{"formula": "Pr4Y21Bi7O48", "sg": "P21/c", "xc": "ML-r²SCAN", "hole eff. mass [m₀]": 2.6}
{"formula": "Li3TeO4H", "sg": "P21/m, monoclinic", "xc": "ML-r2SCAN+rVV10", "hole eff. mass [m₀]": 3}